Estimated by a model fitted to DFT

Compound & Theory & Work of separation [J/m²] \\
\hline
orthorhombic ThS2(100) on cubic BaO(100) & ML-estimated r²SCAN+rVV10 & 0.42 \\